Estimates, from a fitted model

Columns: ML-estimated heat of formation [eV/atom]; ML-estimated volume modulus [GPa]; ML-estimated Young's modulus [GPa]; ML-estimated volume per atom [Å³]; ML-estimated Debye characteristic temperature [K]
Ni₂Sb -0.23, 149, 144, 14.1, 320
Zn7H12Cl2 (P-6) -0.21, 24.4, 38.1, 12.5, 290
K4Sb9S9 -0.59, 20.6, 26.2, 29, 180
Ru₄Te₂Tl₃ -0.03, 66, 79, 22, 170
CoGdO₃ -2.6, 177, 236, 10.5, 460
Eu₄Nd -0.08, 13.0, 22.6, 45, 120
ScBi₃S₆ -0.75, 48.0, 55, 24, 210
Ag₅Eu₃ -0.29, 40.8, 45.3, 26, 170